Estimated by a model fitted to DFT

1. monoclinic ZrO2 (P21/c), Sn–vacancy defect pair (Sn_Zr–V_O): ML-HSE06 binding energy (positive if they attract) (Sn_Zr(0) + v_O(0) → Sn_Zr–v_O(0)) 1.98 eV
2. Si, interstitial Li next to interstitial vanadium: estimated HSE06 binding energy (positive if they attract) (between neutral defects) 0.65 eV